Formula, Symmetry, Case, Theory, Remark, Formation energy (E_F = E_g/2) [eV]
InSi3N5, P4mm, "V_{In} defect, at the chemical potential limit most favorable to the defect", ML-r2SCAN with HSE06 band edges, further charges may be stable, 4.34